Surrogate-model predictions

[estimated r²SCAN+rVV10] Imm2 Cu2GeTe3(010) on R-3m Bi2Se3(0001) (remark: this method failed a lab check: work of separation): work of separation per unit area = 0.2 J/m2
[estimated r²SCAN+rVV10] orthorhombic ZrSi(001) on a tetragonal Mo5Ge3(101) substrate: work of separation per unit area = 4.1 J/m2
[estimated r²SCAN+rVV10] RhSi(001)/Re(0001) interface (remark: this method has passed no lab check, and failed one on pairs that react): interface separation energy = 4 J/m2
[estimated r²SCAN+rVV10] tetragonal Hf2Si(101) on a cubic Cu(111) substrate: work of separation per unit area = 3.2 J/m2
[estimated r²SCAN+rVV10] P-4m2 Si3Ge(110) [diamond structure (100)] on Fd-3m La2Sn2O7(100): work of separation per unit area = 4.3 J/m2
[estimated r²SCAN+rVV10] Fd-3m ZrW2(111) on I4/mmm Sr2TiO4(001) (remark: this method failed a lab check: work of separation): work of separation per unit area = 1.4 J/m2
[estimated r²SCAN+rVV10] P63/mmc Cr2AlC(0001) on Imm2 Cu2SnTe3(101): work of separation per unit area = 2.7 J/m2
[estimated r²SCAN+rVV10] cubic YPt3(110) on a rhombohedral Ba3Nb2O8(01-12) substrate (remark: this method failed a lab check: work of separation): work of separation per unit area = 1.5 J/m2
[estimated r²SCAN+rVV10] P63/mmc Cr2AlC(0001) on F-43m AlP(111)A (remark: this method failed a lab check: work of separation): work of separation per unit area = 3.2 J/m2
[estimated r²SCAN+rVV10] hexagonal Hf(0001) on a hexagonal TaSi2(10-10) substrate: work of separation per unit area = 4.1 J/m2
[estimated r²SCAN+rVV10] AgMg(110) on ZnO(11−20) (wurtzite structure) (remark: this method failed a lab check: a work of adhesion's change between two substrates): interface separation energy = 1.7 J/m2
[estimated r²SCAN+rVV10] P6/mmm TaB2(10-11) on R-3m RbLaS2(0001) (remark: this method failed a lab check: work of separation): work of separation per unit area = 0.3 J/m2
[estimated r²SCAN+rVV10] trigonal TiTe2(0001) on a rhombohedral NaInS2(10-11) substrate (remark: this method failed a lab check: work of separation): work of separation per unit area = 0.2 J/m2
[estimated r²SCAN+rVV10] R-3m KTbS2(0001) on Fdd2 Ag2O3(110): work of separation per unit area = 0.9 J/m2
[estimated r²SCAN+rVV10] Ce(111) on B-ended W2B(001) (CuAl2 structure) (remark: this method has passed no lab check, and failed one on pairs that react): interface separation energy = 3.5 J/m2
[estimated r²SCAN+rVV10] Pm-3m TiTc(100) on Fd-3m MgRh2O4(100) (remark: this method failed a lab check: work of separation): work of separation per unit area = 5.5 J/m2